Estimates, from a fitted model

# ML-estimated atomic volume Ω [Å³]; ML-estimated Debye temperature [K]; ML-estimated formation enthalpy [eV/at.]; ML-estimated thermal conductivity [W/mK]; ML-estimated coefficient of linear thermal expansion [ppm/K]
HfO9P2Rb4 = 16.54 320 -2.82 1.2 20.2
MnP2S4O8F12 = 15.09 230 -2.04 1.2 25.2
Chevrel phase LuMo$_6$S$_8$ = 17.86 330 -0.96 2.2 11.0
CaTe$_9$ = 33.2 150 -0.30 2.5 20.5
Li$_2$Mg$_3$Al = 19.79 430 -0.12 53 28.1
CdGaSbSe = 28.1 220 -0.43 4.5 6.6
NiH$_2$ = 5.85 590 0.01 40 15.5
Zn$_4$SiS$_6$ = 19.83 330 -0.99 2.5 8.6